ThSe2(101) on an Ag3AsSe3(11-20) substrate was studied in ML-r²SCAN+rVV10 (remark: this method failed a lab check), where its work of separation equals 0.6 J m-2.

SrSb2O6(11-20) on a rhombohedral Al2O3(01-12) substrate was studied in ML-r²SCAN+rVV10 (remark: this method failed a lab check), where its work of separation equals 1.8 J m-2.

Within ML-r²SCAN+rVV10, P-3m1 MgI2(0001) on Fm-3m LiF(100) (remark: this method failed a lab check) is found to have a work of separation of 0.2 J m-2.

Within ML-r²SCAN+rVV10, TaIr3(100) on a body-centered cubic W(110) substrate, coincidence cell 2 (remark: this method failed a lab check) is found to have a work of separation of 6.4 J m-2.

MoP(10-10) on a Zr3AlN(021) substrate, coincidence cell 4 was studied in ML-r²SCAN+rVV10 (remark: this method failed a lab check), where its work of separation equals 4.0 J m-2.

AgLaOS(102) on a LaCuOSe(102) substrate was studied in ML-r²SCAN+rVV10 (remark: this method failed a lab check), where its work of separation equals 1.2 J m-2.

Within ML-r²SCAN+rVV10, P63/mmc Er(0001) on Fddd TiSi2(111) (remark: this method failed a lab check) is found to have a work of separation of 3.2 J m-2.

Ti(10-11) on a SiO2(100) [P41212] substrate was studied in ML-r²SCAN+rVV10 (remark: this method failed a lab check), where its work of separation equals 3.8 J m-2.

Within ML-r²SCAN+rVV10, WB2(10-12) on a Gd3NbO7(010) substrate (remark: this method failed a lab check) is found to have a work of separation of 1.4 J m-2.

Within ML-r²SCAN+rVV10, PtSi(011) on a ThTe(111) substrate (remark: this method failed a lab check) is found to have a work of separation of 2.8 J m-2.

W2B(001) on a BeTe(110) substrate was studied in ML-r²SCAN+rVV10 (remark: this method failed a lab check), where its work of separation equals 2.1 J m-2.

ZrTe(11-20) on a PbTe(100) substrate was studied in ML-r²SCAN+rVV10 (remark: this method failed a lab check), where its work of separation equals 1.0 J m-2.

PtIn2(110) on a Sr3Sn2O7(100) substrate was studied in ML-r²SCAN+rVV10 (remark: this method failed a lab check), where its work of separation equals 0.7 J m-2.

Within ML-r²SCAN+rVV10, TiSe2(0001) on a W2C(111) substrate (remark: this method failed a lab check) is found to have a work of separation of 1.9 J m-2.

Within ML-r²SCAN+rVV10, Nb6C5(021) on a SrTl(111) substrate (remark: this method failed a lab check) is found to have a work of separation of 2.1 J m-2.

Pd3Sn(111) on a Ni3Si(111) substrate was studied in ML-r²SCAN+rVV10 (remark: this method failed a lab check), where its work of separation equals 3.5 J m-2.

Nb3Te(111) on a Ru(10-10) substrate was studied in ML-r²SCAN+rVV10 (remark: this method failed a lab check), where its work of separation equals 5.1 J m-2.

Within ML-r²SCAN+rVV10, TiC(100) on an AlSb(110) substrate (remark: this method failed a lab check) is found to have a work of separation of 1.0 J m-2.

Ba2ZrO4(110) on a rhombohedral CuAlO2(01-12) substrate was studied in ML-r²SCAN+rVV10 (remark: this method failed a lab check), where its work of separation equals 1.1 J m-2.

RbLuSe2(11-20) on a TiS3(001) substrate was studied in ML-r²SCAN+rVV10 (remark: this method failed a lab check), where its work of separation equals 0.3 J m-2.

Within ML-r²SCAN+rVV10, ZrOS(100) on a NbC(100) substrate (remark: this method failed a lab check) is found to have a work of separation of 1.9 J m-2.

Within ML-r²SCAN+rVV10, V3Sn(110) on a Re(0001) substrate (remark: this method failed a lab check) is found to have a work of separation of 5.7 J m-2.

SrSe(100) on an InAs(110) substrate was studied in ML-r²SCAN+rVV10 (remark: this method failed a lab check), where its work of separation equals 0.4 J m-2.

Within ML-r²SCAN+rVV10, Pm-3m SrTl(100) on P4/nmm WO3(001) (remark: this method failed a lab check) is found to have a work of separation of 2.8 J m-2.